Formula	Symmetry	System	Theory	Surface energy [J/m2]
monoclinic AlZn₂Cu₂	C2/c	(100) surface	ML-r2SCAN meta-GGA	1.16
Ir3AsSe2	R-3m	(10-17) surface	ML-r2SCAN meta-GGA	0.70